Machine-learning estimates, not calculations

ML-r²SCAN+rVV10 gives Co2B (101) (I4/mcm) on a BAs (110) (F-43m) substrate (remark: this method failed a lab check: work of separation) an interface separation energy of 2.7 J m⁻².
ML-r²SCAN+rVV10 gives Ni3Ge (110) (Pm-3m) on a VTc (100) (Pm-3m) substrate an interface separation energy of 5.3 J m⁻².
ML-r²SCAN+rVV10 gives HfSi (210) (Pnma) on a TiGa3 (101) (I4/mmm) substrate an interface separation energy of 2.6 J m⁻².
ML-r²SCAN+rVV10 predicts that BaI2 (100) (Pnma) on a Na2PtO2 (011) (Immm) substrate has an interface separation energy of 0.4 J m⁻².
ML-r²SCAN+rVV10 gives Pm-3m PbTiO3(100) on P-3m1 CaZn2P2(10-11) an interface separation energy of 1.2 J m⁻².
ML-r²SCAN+rVV10 predicts that Im-3m Ir3Ge7(110) on Pm-3m TbHg(110) has an interface separation energy of 2.6 J m⁻².
ML-r²SCAN+rVV10 gives TmTl (110) (Pm-3m) on a TaRuSb (110) (F-43m) substrate (remark: this method failed a lab check: work of separation) an interface separation energy of 2.7 J m⁻².
ML-r²SCAN+rVV10 gives R-3m B13C2(01-12) on P21/c Pd7Se2(10-1) an interface separation energy of 3.7 J m⁻².
ML-r²SCAN+rVV10 predicts that I-42d MgSiAs2(100) on P21/c Ba2TiO4(010) has an interface separation energy of 1.6 J m⁻².
ML-r²SCAN+rVV10 gives Pm-3m VTc(110) on P63/mmc Ta2GaC(0001) an interface separation energy of 5.9 J m⁻².
ML-r²SCAN+rVV10 predicts that P-6m2 WC(10-10) on Pm-3m HfIr3(100) has an interface separation energy of 6.6 J m⁻².
ML-r²SCAN+rVV10 predicts that Fd-3m NdPt2(110) on I41/amd YSi2(001) has an interface separation energy of 3.4 J m⁻².
ML-r²SCAN+rVV10 predicts that SiTe2 (01-11) (P-3m1) on a HfIr3 (100) (Pm-3m) substrate has an interface separation energy of 4.1 J m⁻².
ML-r²SCAN+rVV10 gives Im-3m W(110) on C2/m SrBi2O4(100) (remark: this method failed a lab check: work of separation) an interface separation energy of 1.2 J m⁻².
ML-r²SCAN+rVV10 gives LaS (100) (Fm-3m) on a GeTe (110) (Fm-3m) substrate (remark: this method failed a lab check: work of separation) an interface separation energy of 1.1 J m⁻².
ML-r²SCAN+rVV10 gives Fm-3m Al(100) on P3m1 CuScS2(11-20) (remark: this method failed a lab check: work of separation) an interface separation energy of 0.9 J m⁻².